Machine-learning estimates, not calculations

With ML-HSE06, we obtain for an interstitial Co atom as a nearest neighbour of a single O vacancy in m-ZrO2 a binding energy at E_F = the host's own trapped hole's level of -0.69 eV. Calculations on the nearest-neighbour configuration of a single Fe interstitial and the Ti_Si substitutional defect in beta-Si3N4 (space group P63/m) with estimated HSE06 (remark: shallow levels aren't counted) yield a +1/0 thermodynamic level (from VBM) of 2.57 eV. With ML-estimated HSE06, we obtain for the H_i-N_i complex in hafnon, HfSiO4 a defect-pair binding energy for H_i(+1) + N_i(+1) → H_i–N_i(+2) of 0.21 eV. Calculations on the V_O-Fe_i pair in hexagonal La2O3 (space group P-3m1) with ML-HSE06 yield a binding energy, neutral complex from neutral partners of 0.55 eV. Calculations on a hafnium atom occupying an aluminum site paired with tungsten at an aluminum site in w-AlN with ML-HSE06 yield a binding energy (Fermi level at the valence band's top) of -1.62 eV. Calculations on a substitutional Ag dopant complexed with a substitutional vanadium dopant in c-silicon with ML-predicted HSE06 yield an E_bind for EF at the VBM (positive means attraction) of 0.85 eV. With ML-estimated HSE06, we obtain for substitutional Hf on the Si sublattice next to a Na_Si substitution in alpha-quartz SiO2 (space group P3221) (remark: shallow levels aren't counted) a transition level above valence band (-2/-3) of 4.27 eV. With estimated HSE06, we obtain for the Hf-on-Mo substitution in the first coordination shell of substitutional Ge on the Mo site in molybdenite (MoS2) (space group P63/mmc) a fixed-charge binding energy (q = -1) of 0.3 eV. With estimated HSE06, we obtain for Ti on Si's site next to interstitial C in 4H-SiC (space group P63mc) a binding energy (positive if they attract) (between neutral defects) of 1.17 eV. With ML-HSE06, we obtain for a complex of Ge on the Al site and interstitial K in α-Al2O3 (remark: shallow levels aren't counted) an energy of the 0/-2 transition above the valence band top of 7.12 eV. Calculations on interstitial B next to interstitial K in hexagonal BN with ML-predicted HSE06 yield a charge-conserving binding energy for B_i(+2) + K_i(+1) → B_i–K_i(+3) of -1.47 eV. With ML-estimated HSE06, we obtain for Sr on the Hf sublattice as a nearest neighbour of substitutional Be on the Hf site in monoclinic HfO2 (space group P21/c) a binding energy (positive if they attract) (Be_Hf(-2) + Sr_Hf(-2) → Be_Hf–Sr_Hf(-4)) of -0.15 eV. With ML-HSE06, we obtain for substitutional magnesium on the gallium sublattice next to a carbon atom at an interstitial site in monoclinic Ga2O3 a binding energy (positive if they attract) (Mg_Ga(-1) + C_i(+2) → Mg_Ga–C_i(+1)) of 1.18 eV. Calculations on vacancy-mediated As_Mg (V_Mg partner) carrying total charge +1 in rock-salt MgO with ML-r2SCAN yield a kinetic barrier to long-range diffusion of 3.02 eV. With ML-predicted HSE06, we obtain for the F_O substitutional defect with Na on the Y sublattice as its nearest neighbour in bixbyite Y2O3 (remark: shallow levels aren't counted) a E(0/-1) − E_VBM of 0.76 eV. Calculations on Ag substituting for Ga paired with an empty As lattice site at nearest-neighbour distance in zinc-blende GaAs (space group F-43m) with ML-predicted HSE06 yield a neutral-state association energy of 2.19 eV. With estimated HSE06, we obtain for the 1NN complex of a vacant Ga site with the Ta-on-Ga substitution in wurtzite GaN (remark: shallow levels aren't counted) a +2/+1 level, VBM-referenced of 0.34 eV. With ML-predicted HSE06, we obtain for the nearest-neighbour configuration of a single La atom replacing Hf and interstitial O in HfZrO4 (space group Pc) (an ordered alloy) a binding energy (positive if they attract) (La_Hf(-1) + O_i(-2) → La_Hf–O_i(-3)) of 0.35 eV. Calculations on Fe at a site normally held by Ga paired with a single Ge atom replacing Ga at nearest-neighbour distance in CuAu-I ordered InGaAs2 (an ordered alloy) with ML-predicted HSE06 yield a binding energy for all-neutral constituents of 0.56 eV. With surrogate r2SCAN, we obtain for the Mo interstitial, q = 0 in quartz-type GeO2 a kinetic barrier to long-range diffusion of 1.29 eV. Calculations on Cu at an Al site paired with a Co_i interstitial in zinc-blende AlAs (space group F-43m) with surrogate HSE06 (remark: shallow levels aren't counted) yield a E_C − ε(0/-1) of 1.5 eV. Calculations on Mo_Zn bound to a nearest-neighbour Zn vacancy, q = -2 in ZnSe (space group F-43m) (zinc-blende) with ML-predicted HSE06 yield a rate-limiting migration barrier of 1.67 eV. With ML-r2SCAN, we obtain for interstitial Sn with charge +2 in CaF2 (space group Fm-3m) (fluorite-type) an energy barrier for diffusion (excluding formation) of 1.66 eV. With ML-predicted HSE06, we obtain for Si at a site normally held by O immediately neighbouring the Ti_In substitutional defect in InGaZnO4 (space group P2/m) (an ordered alloy) a binding energy (positive if they attract) (Si_O(+2) + Ti_In(+1) → Si_O–Ti_In(+3)) of -0.11 eV.